crystal, method, remark, elastic modulus [GPa]
amorphous Hf65Mg35 oxide, ML-r2SCAN+rVV10, a learned potential made the glass, 145
amorphous La0.73In0.14W0.13O1.695, ML-r2SCAN+rVV10, a learned potential made the glass, 77
amorphous Zr0.65Hf0.2Al0.15O1.925, ML-r2SCAN+rVV10, a learned potential made the glass, 144
amorphous Sb38As10Se52, ML-r2SCAN+rVV10, a learned potential made the glass, 20
amorphous W0.42Al0.22Si0.21La0.15O2.235, ML-r2SCAN+rVV10, a learned potential made the glass, 50
amorphous Hf51Mg31Bi18 oxide, ML-r2SCAN+rVV10, a learned potential made the glass, 115
"amorphous C-B-H (32 at.% B and 11 at.% H, balance C, 1.862 g/cm3)", ML-r2SCAN+rVV10, a learned potential made the glass, 174
amorphous Ga0.3In0.29Ge0.23Zn0.18O1.525, ML-r2SCAN+rVV10, a learned potential made the glass, 96
amorphous Nb0.49Ti0.29La0.22O2.135, ML-r2SCAN+rVV10, a learned potential made the glass, 86
amorphous Si75La16Ti9 oxide, ML-r2SCAN+rVV10, a learned potential made the glass, 65
amorphous Ta0.34Ge0.23Te0.28S0.15, ML-r2SCAN+rVV10, a learned potential made the glass, 55
amorphous Si0.66Ca0.23P0.11O1.825, ML-r2SCAN+rVV10, a learned potential made the glass, 62
amorphous Ge40Zn35Al25 oxide, ML-r2SCAN+rVV10, a learned potential made the glass, 91
amorphous Ge0.34Sb0.26Te0.4, ML-r2SCAN+rVV10, a learned potential made the glass, 30
"amorphous silicon tellurium yttrium oxynitride (Te/(Si+Te+Y) = 0.26, Y/(Si+Te+Y) = 0.12, N/(N+O) = 0.32)", ML-r2SCAN+rVV10, a learned potential made the glass, 94
amorphous Si0.81Ti0.16Mg0.03O1.97, ML-r2SCAN+rVV10, a learned potential made the glass, 64
amorphous Hf0.51C0.49 (2.981 g/cm3), ML-r2SCAN+rVV10, a learned potential made the glass, 307
amorphous Co0.59Ti0.21Cu0.2, ML-DFT (r2SCAN), a learned potential made the glass; the modulus is about 15% above a fully relaxed glass's, 136
amorphous Al0.57Si0.24Nb0.19O1.81, ML-r2SCAN+rVV10, a learned potential made the glass, 106
amorphous Cr79Y15Al6 oxide, ML-r2SCAN+rVV10, a learned potential made the glass, 50
amorphous In0.43As0.16Te0.24S0.17, ML-r2SCAN+rVV10, a learned potential made the glass, 36
amorphous La0.49Sr0.31Ta0.2O1.545, ML-r2SCAN+rVV10, a learned potential made the glass, 71
amorphous Te76P24 oxynitride with 36% N, ML-r2SCAN+rVV10, a learned potential made the glass, 51
amorphous Zr0.68Ba0.32O1.68, ML-r2SCAN+rVV10, a learned potential made the glass, 85